According to ML-r2SCAN+rVV10, Sc2Hf6N7 (Fm-3m) has a G of 157 GPa.

According to ML-r2SCAN+rVV10, melt-quenched amorphous WBAlSrON (15.8 at.% W, 9.1 at.% B, 4.7 at.% Al, 4 at.% Sr, 54.4 at.% O and 11.9 at.% N) (remark: a learned potential made the glass) has a mass density ρ_m of 5.20 g/cm³.

At the ML-HSE06 hybrid DFT level, Mn2PdCl6 (P21/c) shows a high-frequency relative permittivity of 3.76.

At the ML-RPBE level, the (11-21) Ti6CSe2 surface (P-62m) shows a hydrogen adsorption energy calculated with the RPBE functional of -1.16 eV.

According to ML-r2SCAN+rVV10, ScAuGe (P-62m) has a G of 60 GPa.

According to ML-r2SCAN+U, PaU2O7 (R3) has a heat of formation of -3.66 eV per atom.

At the ML-r2SCANh level, MgPtBi (F-43m) shows a heat of formation of -0.61 eV per atom.

At the ML-r2SCAN with HSE06 band edges level, SiGe(110) contacted by Ni2In (remark: this method failed a lab check) shows a Schottky barrier to the conduction band of 0.70 eV.

According to ML-r2SCAN+rVV10, 1L ZrS2 on a Pt3Sn(111) electrode has a work of separation without relaxation of 1.05 J/m2.

At the ML-r2SCAN meta-GGA level, the (1 1 0) WCr4As4 surface (I4/m) shows a hydrogen adsorption energy calculated with the r²SCAN functional of 0.05 eV.

According to ML-r2SCAN meta-GGA, Ta2Co5Rh (P4/mmm) has a bulk elastic modulus of 225 GPa.

At the ML-r2SCAN+rVV10 level, Bi3InTe4 (Pm) shows a heat of formation of -0.24 eV per atom.